Estimates, from a fitted model

For each compound: ML-estimated characteristic Debye temperature [K]; ML-estimated total thermal conductivity [W/m·K]
Nb1.32Ru0.68, 391 27.4
BN0.4P0.6, 1077 64
Al1.01Co0.495Cu0.0248Ni0.4703, 535 40.5
CoGe3Pt, 293 15.2
Na6Ru2O7 (C2/c, #15), 379 3.16
LaNi2PSn, 327 18.0
Ni15B14C19, 651 26.8
Na3SmB2O6, 437 1.77
Cd0.39Fe2.61As, 274 6.0
Cr2Ru3Ga2, 437 5.9
Be3Al2Ge6O18, 602 7.6
N0.8O0.2Ir1.97, 292 25.8
BaSi3Te, 281 2.64
Mo0.948Al0.7155Sn0.2385Si1.098, 524 11.3
LuCuC2, 404 20.0
Lu0.11Sc0.89MnSi, 458 4.34
HfPtP, 272 6.6
Te2RuAu2 (P21/m, #11), 163 5.3
Tb0.25Ho0.75, 179 8.5
Zn4As3, 274 2.13
H1.92Cu0.08, 223 3.11
ZrB1.4Sb0.18S0.39, 600 22.9
La7Os3, 155 1.01
YSbCl8, 161 1.02
Sc2Cd4GePd (Amm2, #38), 267 23.3
Nb2SeS4, 260 2.16
IrNiSi, 337 6.7
CaCrFeAs2, 265 3.03
Sb0.15Hg4.85Au6, 116 22.1
Ti2Al3, 580 29.7
DyAsBi, 188 7.7
Ru0.95Rh0.05, 537 85